So the ML-estimated energy of formation of Bi7.9O29.1ReSm1.5 is -1.22 eV atom⁻¹.
Hint: intermetallic FeMgMnTi has an ML-estimated linear thermal expansion coefficient of 14.7 10⁻⁶/K.
the scandium sulfide ScS3 is associated with an ML-estimated band gap of 2.03 eV.
The reference value for the ML-estimated band gap of Sb0.61Bi0.39SeI is 1.4 electron volts.